a K (110)/C40-type TaSi2 (0001) stack was studied in ML-r²SCAN+rVV10 (remark: this method failed a lab check), where its separation work equals 0.92 J/m2.
Within ML-r²SCAN+rVV10, a Mo (110)/Ga-terminated 211 MAX-type Ti2GaC (0001) stack (remark: this method failed a lab check) is found to have a separation work of 4.25 J/m2.